Estimated by a model fitted to DFT

Pm-3m HoMg(110) on Fm-3m NbN(100); ML-r2SCAN+rVV10; work of interfacial separation: 2.57 J m⁻²
tetragonal MnIr (110) covered by hcp Os (101̄0); ML-r2SCAN+rVV10; work of interfacial separation: 5.28 J m⁻²
Pm-3m PaIr3(111) on R-3m B6P(0001); ML-r2SCAN+rVV10 (remark: this method failed a lab check: work of separation); work of interfacial separation: 4.27 J m⁻²
tetragonal Hf₂Ge (101) covered by trigonal PtSe₂ (0001); ML-r2SCAN+rVV10; work of interfacial separation: 1.54 J m⁻²
tetragonal PrOCl (001) covered by rock-salt LaBi (100); ML-r2SCAN+rVV10 (remark: this method failed a lab check: work of separation); work of interfacial separation: 0.32 J m⁻²
orthorhombic Na₂PtO₂ (010) covered by cubic CoAl (110); ML-r2SCAN+rVV10 (remark: this method failed a lab check: work of separation); work of interfacial separation: 1.3 J m⁻²
cubic TiN (100) covered by orthorhombic CoB (110); ML-r2SCAN+rVV10; work of interfacial separation: 2.61 J m⁻²
orthorhombic AuSn₄ (110) covered by bcc Nb (110); ML-r2SCAN+rVV10; work of interfacial separation: 2.79 J m⁻²
hexagonal GaS (0001) covered by cubic ScPt₃ (111); ML-r2SCAN+rVV10 (remark: this method failed a lab check: work of separation); work of interfacial separation: 0.83 J m⁻²
rhombohedral RbNdSe₂ (101̄4) covered by cubic C (110); ML-r2SCAN+rVV10; work of interfacial separation: 0.82 J m⁻²
cubic antiperovskite Ca₃PN (110) covered by tetragonal MoSi₂ (001); ML-r2SCAN+rVV10 (remark: this method failed a lab check: work of separation); work of interfacial separation: 1.22 J m⁻²
tetragonal Cu₂S (102) covered by tetragonal FePd (101); ML-r2SCAN+rVV10 (remark: this method failed a lab check: work of separation); work of interfacial separation: 1.63 J m⁻²